| crystal | method | remark | result |
|---|---|---|---|
| AlGaAs (Al content 62.5%)/InP heterojunction on Al₀.₂₅Ga₀.₇₅Sb(110) | ML-HSE06 + spin-orbit coupling | this method failed a lab check | conduction-band edge of InP above that of Al₀.₆₂₅Ga₀.₃₇₅As -0.26 eV |
| InP/In0.0625Ga0.9375Sb on InAs(001) | ML-HSE06 + spin-orbit coupling | this method failed a lab check | conduction-band edge of In₀.₀₆₂₅Ga₀.₉₃₇₅Sb above that of InP 0.41 eV |
| AlGaAs (Al content 81.25%)/In₀.₃₇₅Al₀.₆₂₅P₀.₉₃₇₅Sb₀.₀₆₂₅ heterojunction on In₀.₃₁₂₅Ga₀.₆₈₇₅As(001) | ML-HSE06 + spin-orbit coupling | this method failed a lab check | conduction-band edge of In₀.₃₇₅Al₀.₆₂₅P₀.₉₃₇₅Sb₀.₀₆₂₅ above that of Al₀.₈₁₂₅Ga₀.₁₈₇₅As -0.15 eV |
| ZnO/InAlN (In content 25%) heterojunction on GaN(0001) | ML-HSE06 + spin-orbit coupling | this method failed a lab check | conduction-band edge of In₀.₂₅Al₀.₇₅N above that of ZnO 0.46 eV |
| Si₀.₀₉₃₇₅Ge₀.₈₇₅Sn₀.₀₃₁₂₅/AlAsP (P content 75%) heterojunction on Al₀.₀₆₂₅Ga₀.₉₃₇₅As(001) | ML-HSE06 + spin-orbit coupling | this method failed a lab check | conduction-band edge of AlAs₀.₂₅P₀.₇₅ above that of Si₀.₀₉₃₇₅Ge₀.₈₇₅Sn₀.₀₃₁₂₅ -0.36 eV |
| InGaP (In content 18.75%)/GaAs heterojunction on Si₀.₅Ge₀.₅(001) | ML-HSE06 + spin-orbit coupling | this method failed a lab check | conduction-band edge of GaAs above that of In₀.₁₈₇₅Ga₀.₈₁₂₅P -0.16 eV |
| GaAsSb (Sb content 12.5%)/CdSTe (Te content 25%) heterojunction on Ge(110) | ML-HSE06 + spin-orbit coupling | this method failed a lab check | conduction-band edge of CdS₀.₇₅Te₀.₂₅ above that of GaAs₀.₈₇₅Sb₀.₁₂₅ -0.44 eV |
| InGaAs (In content 31.25%)/AlSb heterojunction on InP(001) | ML-HSE06 + spin-orbit coupling | this method failed a lab check | conduction-band edge of AlSb above that of In₀.₃₁₂₅Ga₀.₆₈₇₅As 0.82 eV |
| Ga/Al₀.₃₁₂₅Ga₀.₆₈₇₅As₀.₆₂₅P₀.₃₇₅ heterojunction on GaAs(110) | ML-HSE06 + spin-orbit coupling | this method failed a lab check | conduction-band edge of Al₀.₃₁₂₅Ga₀.₆₈₇₅As₀.₆₂₅P₀.₃₇₅ above that of Ga 0.26 eV |
| MgSSe (Se content 62.5%)/In₀.₁₈₇₅Al₀.₄₃₇₅Ga₀.₃₇₅P heterojunction on GaAs(001) | ML-HSE06 + spin-orbit coupling | this method failed a lab check | conduction-band edge of In₀.₁₈₇₅Al₀.₄₃₇₅Ga₀.₃₇₅P above that of MgS₀.₃₇₅Se₀.₆₂₅ -0.31 eV |
| Al₀.₀₆₂₅Ga₀.₉₃₇₅As₀.₂₅P₀.₇₅/GaAsP (P content 18.75%) heterojunction on GaAs₀.₆₈₇₅P₀.₃₁₂₅(001) | ML-HSE06 + spin-orbit coupling | this method failed a lab check | conduction-band edge of GaAs₀.₈₁₂₅P₀.₁₈₇₅ above that of Al₀.₀₆₂₅Ga₀.₉₃₇₅As₀.₂₅P₀.₇₅ -0.01 eV |
| InGaAs (In content 37.5%)/GaAsP (P content 18.75%) heterojunction on GaAs(001) | ML-HSE06 + spin-orbit coupling | this method failed a lab check | conduction-band edge of GaAs₀.₈₁₂₅P₀.₁₈₇₅ above that of In₀.₃₇₅Ga₀.₆₂₅As 0.43 eV |
| InGaAs (In content 43.75%)/InGaSb (In content 37.5%) heterojunction on InP(001) | ML-HSE06 + spin-orbit coupling | this method failed a lab check | conduction-band edge of In₀.₃₇₅Ga₀.₆₂₅Sb above that of In₀.₄₃₇₅Ga₀.₅₆₂₅As 0.62 eV |
| HgCdS (Hg content 50%)/GaAsP (P content 12.5%) heterojunction on GaAs(001) | ML-HSE06 + spin-orbit coupling | this method failed a lab check | conduction-band edge of GaAs₀.₈₇₅P₀.₁₂₅ above that of Hg₀.₅Cd₀.₅S 1.09 eV |
| Si0.8125Ge0.1875/Si0.5625Ge0.4375 on Si0.75Ge0.25(001) | ML-HSE06 + spin-orbit coupling | this method failed a lab check | conduction-band edge of Si₀.₅₆₂₅Ge₀.₄₃₇₅ above that of Si₀.₈₁₂₅Ge₀.₁₈₇₅ 0.16 eV |
| InGaP (In content 93.75%)/In₀.₂₅Al₀.₇₅As₀.₂₅Sb₀.₇₅ heterojunction on InAs₀.₃₁₂₅P₀.₆₈₇₅(110) | ML-HSE06 + spin-orbit coupling | this method failed a lab check | conduction-band edge of In₀.₂₅Al₀.₇₅As₀.₂₅Sb₀.₇₅ above that of In₀.₉₃₇₅Ga₀.₀₆₂₅P 0.73 eV |
| SiGe (Ge content 34.375%)/In₀.₁₂₅Al₀.₆₈₇₅Ga₀.₁₈₇₅As heterojunction on InP(001) | ML-HSE06 + spin-orbit coupling | this method failed a lab check | conduction-band edge of In₀.₁₂₅Al₀.₆₈₇₅Ga₀.₁₈₇₅As above that of Si₀.₆₅₆₂₅Ge₀.₃₄₃₇₅ 0.71 eV |
| GaSb/In0.375Al0.625As on GaSb(110) | ML-HSE06 + spin-orbit coupling | this method failed a lab check | conduction-band edge of In₀.₃₇₅Al₀.₆₂₅As above that of GaSb -0.44 eV |
| In₀.₂₅Al₀.₇₅As₀.₈₇₅Sb₀.₁₂₅/Al₀.₆₂₅Ga₀.₃₇₅As₀.₂₅Sb₀.₇₅ heterojunction on InAs(110) | ML-HSE06 + spin-orbit coupling | this method failed a lab check | conduction-band edge of Al₀.₆₂₅Ga₀.₃₇₅As₀.₂₅Sb₀.₇₅ above that of In₀.₂₅Al₀.₇₅As₀.₈₇₅Sb₀.₁₂₅ 0.57 eV |
| AlPSb (Sb content 37.5%)/InAlAs (In content 31.25%) heterojunction on In₀.₆₂₅Ga₀.₃₇₅P(001) | ML-HSE06 + spin-orbit coupling | this method failed a lab check | conduction-band edge of In₀.₃₁₂₅Al₀.₆₈₇₅As above that of AlP₀.₆₂₅Sb₀.₃₇₅ 0.29 eV |
| Hg₀.₃₇₅Cd₀.₆₂₅Se₀.₅₆₂₅Te₀.₄₃₇₅/HgMgTe (Hg content 62.5%) heterojunction on GaSb(110) | ML-HSE06 + spin-orbit coupling | this method failed a lab check | conduction-band edge of Hg₀.₆₂₅Mg₀.₃₇₅Te above that of Hg₀.₃₇₅Cd₀.₆₂₅Se₀.₅₆₂₅Te₀.₄₃₇₅ 0.54 eV |
| GaAs0.3125Sb0.6875/In0.5Ga0.5As0.25P0.3125Sb0.4375 on GaAs(001) | ML-HSE06 + spin-orbit coupling | this method failed a lab check | conduction-band edge of In₀.₅Ga₀.₅As₀.₂₅P₀.₃₁₂₅Sb₀.₄₃₇₅ above that of GaAs₀.₃₁₂₅Sb₀.₆₈₇₅ -0.22 eV |
| In0.6875Al0.3125As/In0.0625Al0.4375Ga0.5P0.75Sb0.25 on InP(001) | ML-HSE06 + spin-orbit coupling | this method failed a lab check | conduction-band edge of In₀.₀₆₂₅Al₀.₄₃₇₅Ga₀.₅P₀.₇₅Sb₀.₂₅ above that of In₀.₆₈₇₅Al₀.₃₁₂₅As 0.32 eV |
| In₀.₅Ga₀.₅As₀.₈₇₅Sb₀.₁₂₅/AlGaSb (Al content 50%) heterojunction on AlAs₀.₁₂₅Sb₀.₈₇₅(001) | ML-HSE06 + spin-orbit coupling | this method failed a lab check | conduction-band edge of Al₀.₅Ga₀.₅Sb above that of In₀.₅Ga₀.₅As₀.₈₇₅Sb₀.₁₂₅ 1.22 eV |
| In₀.₅Ga₀.₅As₀.₉₃₇₅Sb₀.₀₆₂₅/In₀.₄₃₇₅Ga₀.₅₆₂₅As₀.₆₈₇₅Sb₀.₃₁₂₅ heterojunction on GaAs(001) | ML-HSE06 + spin-orbit coupling | this method failed a lab check | conduction-band edge of In₀.₄₃₇₅Ga₀.₅₆₂₅As₀.₆₈₇₅Sb₀.₃₁₂₅ above that of In₀.₅Ga₀.₅As₀.₉₃₇₅Sb₀.₀₆₂₅ 0.18 eV |
| SiGe (Ge content 53.125%)/GeSn (Sn content 9.375%) heterojunction on Ge(001) | ML-HSE06 + spin-orbit coupling | this method failed a lab check | conduction-band edge of Ge₀.₉₀₆₂₅Sn₀.₀₉₃₇₅ above that of Si₀.₄₆₈₇₅Ge₀.₅₃₁₂₅ 0.26 eV |
| In0.0625Al0.875Ga0.0625As/AlAs on In0.25Ga0.75As(001) | ML-HSE06 + spin-orbit coupling | this method failed a lab check | conduction-band edge of AlAs above that of In₀.₀₆₂₅Al₀.₈₇₅Ga₀.₀₆₂₅As -0.09 eV |
| HgCdS (Hg content 37.5%)/Hg₀.₀₆₂₅Cd₀.₃₇₅Mg₀.₅₆₂₅S heterojunction on InP(001) | ML-HSE06 + spin-orbit coupling | this method failed a lab check | conduction-band edge of Hg₀.₀₆₂₅Cd₀.₃₇₅Mg₀.₅₆₂₅S above that of Hg₀.₃₇₅Cd₀.₆₂₅S 1.04 eV |
| Si₀.₆₂₅Ge₀.₃₄₃₇₅Sn₀.₀₃₁₂₅/SiGe (Ge content 28.125%) heterojunction on Si(001) | ML-HSE06 + spin-orbit coupling | this method failed a lab check | conduction-band edge of Si₀.₇₁₈₇₅Ge₀.₂₈₁₂₅ above that of Si₀.₆₂₅Ge₀.₃₄₃₇₅Sn₀.₀₃₁₂₅ -0.01 eV |
| In₀.₆₈₇₅Ga₀.₃₁₂₅As₀.₁₈₇₅P₀.₈₁₂₅/InP heterojunction on Zn₀.₉₃₇₅Mg₀.₀₆₂₅Te(110) | ML-HSE06 + spin-orbit coupling | this method failed a lab check | conduction-band edge of InP above that of In₀.₆₈₇₅Ga₀.₃₁₂₅As₀.₁₈₇₅P₀.₈₁₂₅ 0.13 eV |
| InGaAs (In content 25%)/AlGaAs (Al content 81.25%) heterojunction on InAs(001) | ML-HSE06 + spin-orbit coupling | this method failed a lab check | conduction-band edge of Al₀.₈₁₂₅Ga₀.₁₈₇₅As above that of In₀.₂₅Ga₀.₇₅As 0.70 eV |
| Al0.625Ga0.375Sb/In0.375Al0.625Sb on Al0.5Ga0.5As(110) | ML-HSE06 + spin-orbit coupling | this method failed a lab check | conduction-band edge of In₀.₃₇₅Al₀.₆₂₅Sb above that of Al₀.₆₂₅Ga₀.₃₇₅Sb -0.05 eV |